{"compound": "Ag₃CuV₈", "space_group": "Pmma", "method": "ML-r2SCAN meta-GGA", "ε2^inter(1.5 eV)": 34}